Predictions of a model fitted to DFT for materials that may not exist (not simulated directly)

Mg3TiIn3SnPd (space group Fm-3m) | ML-r2SCAN | daylight transmittance of a 10 nm film: 17.7 %
GePm12 (space group I4/mmm) | ML-r2SCAN | daylight transmittance of a 10 nm film: 22.9 %
Ho-Ir-Al compound HoIrAl3 (space group Pm-3m) | ML-r2SCAN | daylight transmittance of a 10 nm film: 26.6 %
Sr2Al3SbP2 (space group Immm) | ML-r2SCAN | daylight transmittance of a 10 nm film: 42.9 %
Sc4Nb14RuO (space group Cm) | ML-r2SCAN | daylight transmittance of a 10 nm film: 19.7 %
TiV2Si2Pd5 (space group I4mm) | ML-r2SCAN | daylight transmittance of a 10 nm film: 18.5 %
Sr-Ag-Pt-Zn compound SrAgPtZn2 (space group Imm2) | ML-r2SCAN | daylight transmittance of a 10 nm film: 35.8 %
Zn-Hf-Zr-Ir compound ZnHfZrIr2 (space group I-4m2) | ML-r2SCAN | daylight transmittance of a 10 nm film: 26.5 %
TiAg3Sn3GeAsSe3 (space group C2/m) | ML-r2SCAN+rVV10 | daylight transmittance of a 10 nm film: 21.0 %
Sc4AuC2Te (space group P-6m2) | ML-r2SCAN | daylight transmittance of a 10 nm film: 26.9 %
calcium indium nitride Ca9In4N (space group I4/m) | ML-r2SCAN | daylight transmittance of a 10 nm film: 40.9 %
Ta-Rh-Pd compound Ta2Rh9Pd (space group P4/mmm) | ML-r2SCAN | daylight transmittance of a 10 nm film: 12.1 %
Tm-Ir compound Tm3Ir (space group Pnma) | ML-r2SCAN | daylight transmittance of a 10 nm film: 28.2 %
La-Au-Sn compound La2AuSn2 (space group C2/m) | ML-r2SCAN | daylight transmittance of a 10 nm film: 25.3 %
V2Rh9Ga (space group P4/mmm) | ML-r2SCAN | daylight transmittance of a 10 nm film: 7.65 %
TaVMo4 (space group Cmmm) | ML-r2SCAN | daylight transmittance of a 10 nm film: 15.3 %
titanium copper antimonide Ti2Cu9Sb (space group P4/mmm) | ML-r2SCAN | daylight transmittance of a 10 nm film: 23.5 %
Ti8FeAu3 (space group P4/mmm) | ML-r2SCAN | daylight transmittance of a 10 nm film: 16.3 %
La-Rh-Nb compound La2Rh3Nb2 (space group C2/m) | ML-r2SCAN | daylight transmittance of a 10 nm film: 19.6 %
Ni-Ti-Al compound NiTiAl2 (space group P4/mmm) | ML-r2SCAN | daylight transmittance of a 10 nm film: 26.5 %
gadolinium nickel phosphide Gd2Ni12P7 (space group P-6) | ML-r2SCAN | daylight transmittance of a 10 nm film: 32.3 %
Cr6Te2S (space group C2/m) | ML-r2SCAN | daylight transmittance of a 10 nm film: 30.5 %
La-Sc-Cu compound La4ScCu5 (space group P4/mmm) | ML-r2SCAN | daylight transmittance of a 10 nm film: 31.8 %
Zn4Na (space group Cmcm) | ML-r2SCAN | daylight transmittance of a 10 nm film: 19.2 %